Be4SnTe5(112) slab (space group I-4m2), from the bulk band edges | ML-r²SCAN+rVV10 | VBM depth below vacuum 4.69 eV
InZn2AgS4(010) slab (space group Cm), from the bulk band edges | ML-HSE06 | VBM depth below vacuum 6.01 eV
ScN(111) slab (space group Fm-3m), from the bulk band edges | ML-r2SCAN | VBM depth below vacuum 2.89 eV
Ca3Si2O7(10-1) slab (space group P21/c), from the bulk band edges | ML-HSE06 | VBM depth below vacuum 7.30 eV
S12H36AgBiI12N4(101) slab (space group P-1), from the bulk band edges | ML-r²SCAN+rVV10 | VBM depth below vacuum 5.85 eV
WSrBa2O6(110) slab (space group I4/m), from the bulk band edges | ML-HSE06 | VBM depth below vacuum 5.17 eV
Al3TlK2F12(02-21) slab (space group R-3m), from the bulk band edges | ML-HSE06 | VBM depth below vacuum 8.36 eV
spinel Al2ZnSe4(100) slab, from the bulk band edges | ML-r2SCAN | VBM depth below vacuum 6.26 eV
CuC2NH2O(1-10) slab (space group P-1), from the bulk band edges | ML-r²SCAN+rVV10 | VBM depth below vacuum 4.69 eV
SrGa12O19 (space group P63/mmc), (10-12) surface, from the bulk band edges | ML-r2SCAN | VBM depth below vacuum 6.51 eV
Pt3Zn2O8(100) slab (space group P4332), from the bulk band edges | ML-r2SCAN | VBM depth below vacuum 6.30 eV
CrBaF6(111) slab (space group C2/m), from the bulk band edges | ML-r²SCAN+U | VBM depth below vacuum 8.19 eV
AgAl3As2S2 (space group P-4m2), (001) surface, from the bulk band edges | ML-HSE06 | VBM depth below vacuum 5.47 eV
MgMnF4 (space group Cmmm), (100) surface, from the bulk band edges | ML-HSE06 | VBM depth below vacuum 7.88 eV
Be3Mg2TeS4(001) slab (space group I-4m2), from the bulk band edges | ML-r²SCAN+rVV10 | VBM depth below vacuum 6.14 eV
K3PaU2As6 (space group C2/m), (100) surface, from the bulk band edges | ML-r²SCAN+rVV10 | VBM depth below vacuum 3.26 eV